These calculated values have been blurred a little, so none is exact.

In this work, the binding energy E_b for neutral defects (isolated defects minus complex) for Ge on Si's site next to N on Si's site in diamond cubic Si (Fd-3m) at the approximate HSE06 level is 0.28 eV.
The value we adopt for the approximate HSE06 binding energy E_b for neutral defects (isolated defects minus complex) of C on Ge's site next to S on Ge's site in diamond-cubic Ge (Fd-3m) is about 1.0 eV.
The short answer is that the approximate HSE06 binding energy E_b for neutral defects (isolated defects minus complex) for a defect pair of Cd incorporated on the Ga sublattice and a H interstitial defect (Cd_{Ga}–H_{i}) in hexagonal GaN is 4.07 eV.
Evaluating the binding energy E_b for neutral defects (isolated defects minus complex) for a defect pair of N incorporated on the O sublattice and an O vacancy (N_{O}–V_{O}) in ZnGaInO4 (P2/m, ordered alloy phase) with approximate HSE06 gives 0.98 eV.
Here the binding energy E_b for neutral defects (isolated defects minus complex) for a defect pair of Ti incorporated on the Hf sublattice and a Li interstitial defect (Ti_{Hf}–Li_{i}) in monoclinic HfO2 is given by approximate HSE06 as about 2.58 eV.
